Surrogate-model predictions

the Ru₂Si(001)/Co₂MnGa(100) interface was studied in ML-estimated r2SCAN+rVV10, where its ideal work of separation (W_sep) equals 4.61 J/m^2.
Within ML-estimated r2SCAN+rVV10, Im-3m Mo(110) on P-6m2 WC(10-10) is found to have an ideal work of separation (W_sep) of 5.78 J/m^2.
Within ML-estimated r2SCAN+rVV10, the MnPt(110)/ilmenite-type CaSnO₃(101̄4) interface (remark: this method failed a lab check: work of separation) is found to have an ideal work of separation (W_sep) of 1.76 J/m^2.
Within ML-estimated r2SCAN+rVV10, P4/nmm WO3(001) on F-43m CuCl(100) is found to have an ideal work of separation (W_sep) of 0.86 J/m^2.
Within ML-estimated r2SCAN+rVV10, the TiH₂(101)/Ta₂N(0001) interface is found to have an ideal work of separation (W_sep) of 4.37 J/m^2.
Within ML-estimated r2SCAN+rVV10, the PtSn₂(110)/YH₂(110) interface is found to have an ideal work of separation (W_sep) of 1.6 J/m^2.
Within ML-estimated r2SCAN+rVV10, the RuAl(100)/Ag₂SO₄(001) interface (remark: this method failed a lab check: work of separation) is found to have an ideal work of separation (W_sep) of 2.21 J/m^2.
the CrO₂(100)/RuO₂(101) interface was studied in ML-estimated r2SCAN+rVV10, where its ideal work of separation (W_sep) equals 1.26 J/m^2.
Ga(010) on BaO-ended BaZrO3(001) (cubic perovskite structure) was studied in ML-estimated r2SCAN+rVV10 (remark: this method failed a lab check: a work of adhesion's change between two substrates), where its separation work equals 0.83 J/m^2.
Within ML-estimated r2SCAN+rVV10, the Hf₅Al₃N(0001)/Bi₂Se₃(0001) interface (remark: this method failed a lab check: work of separation) is found to have an ideal work of separation (W_sep) of 2.06 J/m^2.
Within ML-estimated r2SCAN+rVV10, the Bi₂O₂Se(112)/CdF₂(111) interface is found to have an ideal work of separation (W_sep) of 0.62 J/m^2.
Within ML-estimated r2SCAN+rVV10, P63/mmc Li3P(0001) on R-3m KTbS2(0001) is found to have an ideal work of separation (W_sep) of 0.4 J/m^2.
Within ML-estimated r2SCAN+rVV10, P21/m ZrSe3(001) on I41/a CaWO4(001) is found to have an ideal work of separation (W_sep) of 0.3 J/m^2.
Pm-3m TbMg(111) on I4122 CdAs2(100) was studied in ML-estimated r2SCAN+rVV10 (remark: this method failed a lab check: work of separation), where its ideal work of separation (W_sep) equals 2.55 J/m^2.
Within ML-estimated r2SCAN+rVV10, the TmAu(111)/ZnSnF₆(011̄2) interface (remark: this method failed a lab check: work of separation) is found to have an ideal work of separation (W_sep) of 3.85 J/m^2.
Within ML-estimated r2SCAN+rVV10, the AgScO₂(011̄2)/Ga₂Te₅(101) interface is found to have an ideal work of separation (W_sep) of 0.41 J/m^2.